Estimates for ideal, clean interfaces

Ta2B(001) on top of LuMg(100) / ML-r²SCAN+rVV10 / work per unit area to separate the interface into two free surfaces 3.4 J/m²
Nb3Ge(110) on top of Ag(100) / ML-r²SCAN+rVV10 / work per unit area to separate the interface into two free surfaces 2.75 J/m²
Cmc21 Ag2GeS3(110) on C2/m HgCdO2(100) / ML-r²SCAN+rVV10 / work per unit area to separate the interface into two free surfaces 0.8 J/m²
WO3(001) on top of NaN3(01-12) / ML-r²SCAN+rVV10 / work per unit area to separate the interface into two free surfaces 0.46 J/m²
CuTe(001) on top of Ta3B2(100) / ML-r²SCAN+rVV10 / work per unit area to separate the interface into two free surfaces 1.79 J/m²
perovskite CaSnO3(010) on top of Na2O(110) / ML-r²SCAN+rVV10 / work per unit area to separate the interface into two free surfaces 2.03 J/m²
rhombohedral Ga2O3(0001) on top of Sb2Te3(0001) / ML-r²SCAN+rVV10 / work per unit area to separate the interface into two free surfaces 0.39 J/m²
PrPt2(111) on top of ScPd3(111) / ML-r²SCAN+rVV10 / work per unit area to separate the interface into two free surfaces 3.24 J/m²
Cr(110) in contact with Ta-terminated Ta2B(001) / ML-r²SCAN+rVV10 (remark: this method has passed no lab check, and failed one on pairs that react) / reversible work per unit area to separate the interface into two free surfaces 4.62 J/m²
Zn(0001) on WO2(100) (tugarinovite structure) / ML-r²SCAN+rVV10 (remark: this method has passed no lab check, and failed one on pairs that react) / reversible work per unit area to separate the interface into two free surfaces 0.79 J/m²
Pbcn W2C(101) on P63/mmc Ti2InN(10-10) / ML-r²SCAN+rVV10 / work per unit area to separate the interface into two free surfaces 2.56 J/m²
PtCoO2(0001) on top of SrS(100) / ML-r²SCAN+rVV10 (remark: this method failed a lab check: work of separation) / work per unit area to separate the interface into two free surfaces 2.22 J/m²
TiB2(10-11) on top of RuAl(110) / ML-r²SCAN+rVV10 / work per unit area to separate the interface into two free surfaces 4.72 J/m²
Al3Sc(111) in contact with Y-terminated YB2(0001) / ML-r²SCAN+rVV10 (remark: this method has passed no lab check, and failed one on pairs that react) / reversible work per unit area to separate the interface into two free surfaces 2.3 J/m²
Sr(111) in contact with Ta-terminated tungsten carbide-structured TaN(0001) / ML-r²SCAN+rVV10 (remark: this method has passed no lab check, and failed one on pairs that react) / reversible work per unit area to separate the interface into two free surfaces 2.3 J/m²
Fm-3m ZrN(100) on Pm-3m MgAu(111) / ML-r²SCAN+rVV10 / work per unit area to separate the interface into two free surfaces 1.58 J/m²